Wherever a method is named below, the value is a machine-learned estimate of what it would give, not a calculation or measurement. Some random noise has been added.

This section concerns the nearest-neighbour pair of As occupying one Ga site and an interstitial Ti atom in GaSb, whose complex binding energy (sum of the two neutral formation energies minus that of the neutral pair) in estimated HSE06 is about 0.9 eV.
[estimated HSE06] The defect-defect binding energy for the first-neighbour pair formed by interstitial C and Co substituting for Zn in ZnSe (remark: all defects neutral) is 3.54 eV.
Here the segregation energy (energy change on moving the dopant from inside the semiconductor to its most stable interface site) for an extra B atom between lattice sites located at the Si(001)/alpha-FeSi2 boundary (remark: an idealized interface) is given by estimated r2SCAN as -3.65 eV.
In estimated r2SCAN, the interface segregation energy (lowest-energy interface site minus semiconductor bulk site) associated with an interstitial Al atom at the interface of Ge(001) with an overlayer of Hf3Rh5 (remark: an idealized interface) is -2.64 eV.
If estimated r2SCAN is used for Pd2Si(11-21) (Fe2P structure) coated with Os(0001), with N impurities at 1.3e15 cm⁻² at the boundary (remark: not checked against measurements), the resulting relaxed work of adhesion is about 1.9 J/m2.
The predicted segregation energy (best interface site versus semiconductor bulk, negative values favour pile-up) for the C_i defect at an interface site in the Cu/Si(111) stack (remark: an idealized interface), using estimated r2SCAN, is -1.68 eV.
Using estimated HSE06, we find that the neutral binding energy (referenced to the two isolated neutral defects, positive if pairing is favoured) for the Mg-on-Cd substitution with a single Ag atom replacing Cd as its nearest neighbour in CdTe (F-43m) is about 0.7 eV.
Modelling Tl(0001) on Li2SiO3(100) (lithium metasilicate structure) with a sheet density of 1.3e15 P atoms per cm² where the two meet (remark: this method failed a lab check: a work of adhesion's change between two substrates) with estimated r2SCAN+rVV10, one finds that the relaxed work of adhesion is 0.3 J/m².
When the nearest-neighbour pair of the La_Zr substitutional defect and an extra Ti atom between lattice sites in zircon, ZrSiO4 (remark: all defects neutral) is treated with estimated HSE06, the binding energy is 6.1 eV.
Estimated r2SCAN puts the relaxed adhesion energy (work per area to split the interface, minimized over which surface keeps the impurity) for NiAl(110)/B-ended aluminium diboride-type ZrB2(0001) with S at an areal density of 6.9 nm^-2 between film and substrate (remark: not checked against measurements) at 0.6 J/m².
[estimated HSE06] The pair binding energy (energy of the isolated neutral defects minus that of the neutral pair) for a defect pair in SiGe, ordered as zinc blende (the real alloy is random) with the P_Si substitutional defect next to Au on the Si sublattice is 0.9 eV.
Estimated work of separation after relaxation for an interface holding C impurities at 2.9e14 cm⁻² between In(101) and tetragonal zirconia-type ZrO2(001) (remark: this method failed a lab check: a work of adhesion's change between two substrates) (estimated r2SCAN+rVV10): 0.52 J/m2.
Applied to the Ru_i defect placed at the Yb (fcc)-on-Si(001) interface (remark: an idealized interface), estimated r2SCAN gives the interfacial segregation energy as -2.2 eV.
The entry for one N atom in an interstitial position placed at the ZrGe (FeB type)-on-Si(001) interface (remark: an idealized interface) records the estimated r2SCAN interfacial segregation energy (energy at the preferred interface site, taking the semiconductor interior as zero) as -2.09 eV.
Modelling the S_i defect at the interface between NbSi2 and SiGe(110) (remark: an idealized interface) with estimated r2SCAN, one finds that the bulk-to-interface segregation energy is -2.52 eV.
At the estimated r2SCAN level, the minimum segregation energy (interface minus semiconductor interior, at the most favourable site) for an interstitial Pt atom located at the Si(001)/amorphous Al0.6Nd0.4O1.5 boundary (remark: an idealized interface; a learned potential made the glass) is -0.4 eV.
The value we adopt for the estimated r2SCAN work of adhesion (energy per area to part the interface into relaxed surfaces, leaving the impurity where the energy is lower) of Pd(001) bonded to O-ended PtCoO2(0001) (delafossite structure) with N at a dose of 9.7e14 cm^-2 in between (remark: not checked against measurements) is 0.5 J/m².
